Machine-learning estimates, not calculations

4H-SiC (P63mc), gold on the carbon site paired with sulfur in place of one carbon atom
functional: estimated HSE06
binding energy (positive if they attract) (Fermi level at the conduction band's bottom): 1.62 eV